According to ML-PBEsol, Al1 Cu4 Si1 in No. 62 has a predicted energy band gap of 0.00 eV.
According to ML-HSE06 with spin–orbit coupling, the silicon/Hg0.1875Zn0.1875Mg0.625S heterojunction, (110) orientation, at the in-plane lattice constant of Ge (remark: this method failed a lab check) has a barrier height for holes going from Si to Hg0.1875Zn0.1875Mg0.625S of 1.77 eV.
According to ML-RPBE, the (110) surface of Ca2 Sc1 W1 in No. 225 has a ΔE_ads(CH3) at the RPBE level of 0.20 eV.
At the ML-r2SCAN+D3 level, amorphous Se-Si-Ge-Sb (13 at.% Si, 10 at.% Ge and 7 at.% Sb, balance Se) (remark: a learned potential made the glass) shows an energy of formation of -0.24 eV per atom.
According to ML-r2SCAN+rVV10 with HSE06 band edges, monolayer zirconium nitride chloride/niobium(100) (remark: this method failed a lab check) has an n-type SBH of -0.20 eV.
According to ML-r²SCAN, Ba1 Mg1 Pd2 S4 in No. 5 has an effective mass of holes of 1.53 m_0.
At the ML-r2SCAN+rVV10 and PBEsol+U level, BiSnSe2Br in Cm shows a high-frequency relative permittivity of 14.2.
According to ML-r2SCAN+rVV10, Ni(001) on Ti-ended Ti3AlC2(0001) (312 MAX structure) (remark: this method failed a lab check) has a work of separation of 5.44 J m⁻².